Machine-learning estimates, not calculations

Within ML-estimated r²SCAN+rVV10, Pm-3m NbO(100) on I-42m Ag2BaGeS4(001) (remark: this method failed a lab check: work of separation) is found to have a work per unit area to separate the interface into two free surfaces of 2.4 J m⁻².

Pt(111) bonded to HfSi$_2$(101) was studied in ML-estimated r²SCAN+rVV10 (remark: this method has passed no lab check, and failed one on pairs that react), where its reversible work per unit area to separate the interface into two free surfaces equals 4.28 J m⁻².

Within ML-estimated r²SCAN+rVV10, R-3m Bi(0001) on R-3m B6O(0001) (remark: this method failed a lab check: work of separation) is found to have a work per unit area to separate the interface into two free surfaces of 1.69 J m⁻².

Fd-3m YIr2(100) on Fm-3m Ag(111) was studied in ML-estimated r²SCAN+rVV10, where its work per unit area to separate the interface into two free surfaces equals 2.55 J m⁻².

Within ML-estimated r²SCAN+rVV10, Pm-3m Cu3Au(100) on Cmcm ZrSi2(010) is found to have a work per unit area to separate the interface into two free surfaces of 4.3 J m⁻².

CuAu-type NbIr(100) on a rhombohedral BiFeO$_3$(11-20) substrate was studied in ML-estimated r²SCAN+rVV10 (remark: this method failed a lab check: work of separation), where its work per unit area to separate the interface into two free surfaces equals 3.95 J m⁻².

rhombohedral Pd$_{20}$Te$_7$(11-20) on a monoclinic BiVO$_4$(010) substrate was studied in ML-estimated r²SCAN+rVV10 (remark: this method failed a lab check: work of separation), where its work per unit area to separate the interface into two free surfaces equals 0.74 J m⁻².

rhombohedral Bi$_4$Se$_3$(0001) on an orthorhombic Zr$_3$AlN(001) substrate was studied in ML-estimated r²SCAN+rVV10, where its work per unit area to separate the interface into two free surfaces equals 2.4 J m⁻².

cubic Laves phase MgCu$_2$(100) on an orthorhombic BaCl$_2$(100) substrate was studied in ML-estimated r²SCAN+rVV10 (remark: this method failed a lab check: work of separation), where its work per unit area to separate the interface into two free surfaces equals 0.59 J m⁻².

Within ML-estimated r²SCAN+rVV10, Cmce Ga(100) on R-3m TlBiTe2(0001) (remark: this method failed a lab check: work of separation) is found to have a work per unit area to separate the interface into two free surfaces of 0.51 J m⁻².

I4/mcm AgAuF4(110) on I-42d ZnGeP2(110) was studied in ML-estimated r²SCAN+rVV10, where its work per unit area to separate the interface into two free surfaces equals 1.18 J m⁻².

tetragonal HgI$_2$(001) on a tetragonal Na$_2$HgO$_2$(110) substrate was studied in ML-estimated r²SCAN+rVV10, where its work per unit area to separate the interface into two free surfaces equals 0.22 J m⁻².

hexagonal Sc$_5$Ge$_3$(10-10) on a trigonal Ag$_2$F(01-11) substrate was studied in ML-estimated r²SCAN+rVV10, where its work per unit area to separate the interface into two free surfaces equals 3.44 J m⁻².

Within ML-estimated r²SCAN+rVV10, tetragonal NbP(101) on a cubic CeO$_2$(111) substrate (remark: this method failed a lab check: work of separation) is found to have a work per unit area to separate the interface into two free surfaces of 1.88 J m⁻².

cubic TiC(100) on a tetragonal CuAu(110) substrate was studied in ML-estimated r²SCAN+rVV10, where its work per unit area to separate the interface into two free surfaces equals 2.19 J m⁻².

tetragonal Sn(101) on a monoclinic Nb$_2$O$_5$(100) substrate was studied in ML-estimated r²SCAN+rVV10 (remark: this method failed a lab check: work of separation), where its work per unit area to separate the interface into two free surfaces equals 0.5 J m⁻².

Within ML-estimated r²SCAN+rVV10, tetragonal MnPd(001) on a cubic BaS(100) substrate (remark: this method failed a lab check: work of separation) is found to have a work per unit area to separate the interface into two free surfaces of 1.01 J m⁻².

Cmcm TiSi2(010) on I4/mmm Y2BiO2(001) was studied in ML-estimated r²SCAN+rVV10, where its work per unit area to separate the interface into two free surfaces equals 2.77 J m⁻².

Within ML-estimated r²SCAN+rVV10, tetragonal NiSi$_3$P$_4$(100) on an orthorhombic Ca$_3$VN$_3$(100) substrate is found to have a work per unit area to separate the interface into two free surfaces of 1.57 J m⁻².

Within ML-estimated r²SCAN+rVV10, rhombohedral CaCN$_2$(11-20) on a hexagonal MoTe$_2$(0001) substrate is found to have a work per unit area to separate the interface into two free surfaces of 0.35 J m⁻².

Pmmn Cu3Sn(001) on Pm-3m Mg3NF3(100) was studied in ML-estimated r²SCAN+rVV10 (remark: this method failed a lab check: work of separation), where its work per unit area to separate the interface into two free surfaces equals 0.92 J m⁻².

orthorhombic AlInN$_2$(010) [wurtzite (10-10)] on a scheelite-type SrZnF$_4$(001) substrate was studied in ML-estimated r²SCAN+rVV10, where its work per unit area to separate the interface into two free surfaces equals 1.28 J m⁻².

half-Heusler LiAlSi(100) on an orthorhombic KAuO$_2$(010) substrate was studied in ML-estimated r²SCAN+rVV10, where its work per unit area to separate the interface into two free surfaces equals 1.38 J m⁻².

Within ML-estimated r²SCAN+rVV10, MoSi2-type OsAl$_2$(001) on a monoclinic MnPS$_3$(001) substrate is found to have a work per unit area to separate the interface into two free surfaces of 0.95 J m⁻².